These calculated values have been blurred a little, so none is exact

alpha-Al2O3, Zn_Al-Zn_Al complex by approximate HSE06 => energy gain upon Zn_Al(-1) + Zn_Al(-1) → Zn_Al–Zn_Al(-2) -0.67 eV
wurtzite GaN, substitutional As on the N sublattice diffusing with a N vacancy in charge state +1 by approximate r2SCAN => kinetic barrier to long-range diffusion (in all three dimensions) 4.14 eV
cubic AlAs, Si on Al's site next to a vacancy of As by approximate HSE06 (remark: Si_Al–v_As can rearrange into a lower defect) => complex binding energy with E_F at the valence band's top -0.51 eV
polar orthorhombic HfO2, substitutional Mg on the Hf site and a vacancy on the O sublattice side by side by approximate HSE06 => ε(-2/-4) measured down from the conduction band edge 0.25 eV
quartz (SiO2) in P3221, C-on-O substitution immediately neighbouring a single C atom replacing Si by approximate HSE06 => +1/0 ionization level above the VBM 3.06 eV
β-Ga2O3 in C2/m, nearest-neighbor pair of Zn on the Ga site and a Cl_O substitution by approximate HSE06 => binding energy with the Fermi level at the conduction band's bottom 0.53 eV
zinc-blende GaAs, substitutional Te on the As site and the Ga_As substitutional defect on neighbouring sites by approximate HSE06 => binding energy (positive if they attract) (between neutral defects) 1.5 eV
zinc-blende InP, mobile interstitial Pt in the +1 charge state, unpaired electrons: 1 by approximate r2SCAN => activation energy for migration (in all three dimensions) 0.83 eV
bcc Nb, B_i by approximate r2SCAN => migration enthalpy (in all three dimensions) 0.72 eV
bulk 2H-MoS2, Nb on Mo's site next to a vacancy of S by approximate HSE06 => fixed-charge binding energy (q = 0) -0.01 eV
bixbyite In2O3, interstitial H atom in charge state +1 by approximate r2SCAN => kinetic barrier to long-range diffusion (in all three dimensions) 0.92 eV
zinc-blende CdTe, B interstitial with charge +1 by approximate r2SCAN => diffusion barrier (in all three dimensions) 1.13 eV
tetragonal SrTiO3 in I4/mcm, first-neighbour pair formed by the Sr monovacancy and Sc at a site normally held by Ti by approximate HSE06 (remark: sensitive to the host's soft mode; the perfect host can distort, which the reference lacks; the host may rearrange around Sc_Ti–v_Sr(0)) => transition level above valence band (0/-3) 0.62 eV
wurtzite AlN in P63mc, Si_Al substitutional defect paired with one O atom in place of a host N atom at nearest-neighbour distance by approximate HSE06 => binding energy at E_F = the valence band's top -1.17 eV
cubic Sc2O3, Si on the Sc site next to Zr on the Sc site by approximate HSE06 => fixed-charge binding energy (q = -2) 0.06 eV
LaAlO3 in R-3c, interstitial Fe atoms [0], rhombohedral by approximate HSE06 (remark: At the highest saddle the closed shell isn't the lowest electronic state; If the spin changes on the way, to 2 unpaired electrons, the barrier in r2SCAN could be as low as 1.96 eV; If the spin changes on the way, to 2 unpaired electrons, the barrier in HSE06 could be as low as 1.80 eV) => energy barrier for diffusion (excluding formation) (in all three dimensions) 2.24 eV